Estimates, from a fitted model

# ML-estimated thermal conductivity [W/(m K)]; ML-estimated formation enthalpy per atom [eV per atom]; ML-estimated atomic volume [Å³ per atom]; ML-estimated bulk modulus B [GPa]; ML-estimated Debye temperature [kelvins]
B₁.₂₂Pb₀.₇₅Se₀.₃S₂.₇₄: 1.20, -0.49, 20, 32.0, 230
Cs2KScBr6: 0.58, -2.1, 37, 15.3, 140
RbHoBeCl6: 0.84, -2.3, 28, 16.8, 180
Li₂La₃Ti₃NbO₁₄: 1.47, -3.3, 12.3, 122, 470
Rb₂LiSmF₆: 1.20, -3.6, 15.9, 42.0, 290
KInSb4: 1.12, -0.24, 34, 23.8, 170
KCl₀.₁₃Br₀.₈₇: 2.58, -2.1, 35, 15.8, 180
Al₀.₈₇B₀.₁₃N: 10.6, -1.5, 10.1, 214, 940
CsTl2I3: 0.282, -1.0, 43, 12.3, 95
Nd₃Al₅O₁₂: 8.3, -3.6, 11.4, 177, 630
Sn₀.₈Ge₀.₂O₂: 31.6, -2.0, 11.3, 215, 560
DyTm₂BMo₂O₁₂: 2.79, -3.0, 12.2, 142, 390
Ta₁.₄V₀.₆PtS₆: 9.8, -0.9, 19.0, 47.5, 240
Fm-3m Ba₀.₆La₀.₀₀₁F₂.₄: 1.30, -2.5, 15.6, 36.5, 210
Sc₀.₈Yb₀.₂BO₃: 8.0, -3.4, 10.5, 161, 610
TbAgCdP2: 1.94, -0.74, 21, 71, 270